{"compound": "fcc platinum", "system": "Sn at infinite dilution", "method": "ML-DFT-r2SCAN", "impurity solution energy relative to its pure element [eV]": -1.45}
{"compound": "Ir (iridium)", "space_group": "Fm-3m", "system": "Ni at infinite dilution", "method": "ML-DFT-r2SCAN", "impurity solution energy relative to its pure element [eV]": 0.22}
{"compound": "A15 wolfram", "system": "Ba at infinite dilution", "method": "ML-DFT-r2SCAN", "impurity solution energy relative to its pure element [eV]": 7.35}
{"compound": "Re (rhenium)", "space_group": "P6_3/mmc", "system": "Ga at infinite dilution", "method": "ML-DFT-r2SCAN", "impurity solution energy relative to its pure element [eV]": 0.36}
{"compound": "face-centered cubic palladium", "system": "Pt at infinite dilution", "method": "ML-DFT-r2SCAN", "impurity solution energy relative to its pure element [eV]": -0.10}
{"compound": "body-centered tetragonal indium metal", "system": "Ag at infinite dilution", "method": "ML-DFT-r2SCAN", "impurity solution energy relative to its pure element [eV]": 0.30}
{"compound": "Hf (hafnium metal)", "space_group": "P6_3/mmc", "system": "Bi at infinite dilution", "method": "ML-DFT-r2SCAN", "impurity solution energy relative to its pure element [eV]": -0.21}